| formula | space group | theory | net magnetization [T] |
|---|---|---|---|
| orthorhombic Lu2CoSi2 | #57 | ML-DFT-r2SCAN | 0.027 |
| trigonal MnRuF6 | #164 | ML-r2SCAN+rVV10 | 0.027 |
| tetragonal Ni4Pt15Ge | #123 | ML-DFT-r2SCAN | 0.212 |
| Hf2AgNi9 | P4/mmm | ML-DFT-r2SCAN | 0.135 |